Surrogate-model predictions

1. tetragonal Ti5Te4(100) covered by fluorite-type dysprosium dihydride (110): ML-predicted r2SCAN+rVV10 interface separation energy 0.98 J/m²
2. trigonal GST(0001) covered by tetragonal MnIr(112): ML-predicted r2SCAN+rVV10 (remark: this method failed a lab check: work of separation) interface separation energy 1.72 J/m²
3. cubic barium oxide (100) covered by titanium dioxide (101) [I41/amd]: ML-predicted r2SCAN+rVV10 interface separation energy 1.01 J/m²
4. interface between aluminum(111) and rhenium diboride (11−20): ML-predicted r2SCAN+rVV10 (remark: this method has passed no lab check, and failed one on pairs that react) work of interfacial separation per unit area 3.65 J/m²